ML estimates

Calculations on monoclinic RhAu2Th2 [C2/c, monoclinic] with ML-r2SCAN yield a bulk resistivity at room temperature of 79 uOhm cm.
Calculations on amorphous SiO2/HfO2 with an oxide layer of 50% Sn and 50% Ti, at 10.9×10¹⁴ cations/cm² with ML-r2SCAN (remark: a learned potential made the glass; this method failed a lab check; the HfO2 is largely crystalline) yield a change in threshold voltage of -0.12 V.
Calculations on the (11-20) surface plane of rhombohedral CuNiS3 [R-3, rhombohedral] with ML-r2SCAN yield a workfunction of 5.8 eV.
Calculations on the junction between In0.1875Ga0.8125As0.625Sb0.375 and Al0.6875In0.3125As on a (001) GaAs substrate with ML-HSE06+SOC (remark: this method failed a lab check) yield a conduction band offset Ec(In0.3125Al0.6875As) − Ec(In0.1875Ga0.8125As0.625Sb0.375) of 0.2 eV.